1. monoclinic ZrS3 (001) grown on rhombohedral NaHF2 (01-12): ML-r²SCAN+rVV10 (remark: this method failed a lab check) work of separation 0.20 J/m2